Within ML-DFT-r2SCAN, PrGdBrO2F (P4/nmm) is found to have a shear modulus of 33.6 GPa.

The (100) facet of monoclinic Tl$_{2}$NpCl$_{6}$ (P2$_{1}$/c, no. 14) (from the bulk band edges) was studied in ML-r²SCAN+rVV10, where its ionization energy equals 6.60 eV.

monoclinic CuIrTeO$_{6}$ (C2/c, no. 15) was studied in ML-DFT-r2SCAN, where its formation energy equals -0.87 eV/atom.

Within ML-r²SCAN+rVV10, La$_{0.84}$B$_{0.13}$Si$_{0.03}$O$_{1.404}$N$_{0.074}$ glass (remark: a learned potential made the glass) is found to have a Young's modulus of 76 GPa.

Within ML-PBEsol+U, monoclinic Na$_{10}$Mn$_{3}$NiF$_{25}$ (P2$_{1}$/c, no. 14) (remark: without LO-TO splitting) is found to have a highest zone-center phonon frequency of 647 cm-1.

GaMg3O7 (P-1) was studied in ML-DFT-r2SCAN, where its shear modulus equals 60 GPa.

Within ML-DFT-r2SCAN, Gd2ScIO7 (Pnma) is found to have a mean electron effective mass of 1.68 m_e.

Within ML-r²SCAN+U, with HSE06's ε∞, monoclinic dicalcium stannate (Cm, no. 8) is found to have a static dielectric constant of 12.1.

a tetragonal MoO$_{2}$(101)/ZnSnSb$_{2}$(110) junction was studied in ML-r²SCAN+rVV10 (remark: this method failed a lab check), where its work of separation equals 0.86 J/m².

tetragonal CeHgV$_{2}$O$_{8}$ (I$\bar{4}$m2, no. 119) was studied in ML-DD-r²SCANH with spin-orbit coupling, where its estimated band gap equals 3.53 eV.

A dilute Cu solute in Ti (P63/mmc) was studied in ML-DFT-r2SCAN, where its heat of solution from its element equals 0.38 eV.

monoclinic BaSrLa$_{2}$Tb$_{2}$Mg$_{2}$O$_{10}$ (Pm, no. 6) was studied in ML-DFT-r2SCAN (remark: without LO-TO splitting), where its highest zone-center phonon frequency equals 637 cm-1.

Within ML-r²SCAN+rVV10 with HSE06 band edges, the interface between Pd(111) and YOF(0001) is found to have an electron barrier of 3.85 eV.

Within ML-DFT-r2SCAN, BiSb3S6 (P21/m) is found to have an electronic permittivity by r2SCAN of 11.2.

The Ge–Co exchange defect in monoclinic GeCo(PO$_{4}$)$_{2}$ (C2/m, no. 12) (charge: 0) was studied in ML-r²SCAN+U, where its energy to exchange two nearby atoms equals 2.44 eV.

Within ML-GW (G0W0@HSE06), MnNH·NH3 (P2_1/c, monoclinic) is found to have an estimated band gap of 4.06 eV.